Estimates, from a fitted model

Columns: ML-estimated highest zone-center phonon frequency [cm^-1]; ML-estimated thermal conductivity k [W/(m K)]; ML-estimated volume modulus [GPa]
Bi2W4O11 | 830 7.3 135
CaYSi₄N₇ | 1000 5.6 185
CaNd₄O₇ | 600 1.80 131
CsInO₂ | 580 3.02 64
Si₃H₁₂Se₃N₄ | 2800 2.39 13.0
Ca₂ZnWO₆ | 830 2.44 146
Pr₂Mo₃Se₉ | 300 1.55 67
NaHN₂O₄ | 2300 1.67 18.9
Gd₂RuO₆ | 780 2.58 123
Sr₉H₂Pd₂O₁₄ | 1100 1.74 98
Cr4C3Cl3O12 | 1700 3.94 38.3
Bi₉.₅Y₀.₅Se₃ | 150 0.52 44.3
LiErSi₂ | 460 15.5 75
LiGe₆ | 350 14.9 63
BaAlGePdF₅ | 580 1.98 62
rhombohedral FePdO₂ (R3̄m, no. 166) | 680 78 182
Sr₀.₉La₀.₁SnO₃ | 750 3.27 163
Ba2SmRuO6 | 760 2.47 134
Sr₃Al₂As₄ | 350 1.90 49.5
Y₃PbC | 390 16.0 86
sodium orthophosphate (Na₃PO₄) | 1100 2.47 55
Cs₂Tl₅O₁₃ | 800 1.78 70
Mn(CN)₂ | 2200 4.06 40.5
In0.84Ga0.16Sb | 200 5.4 48.7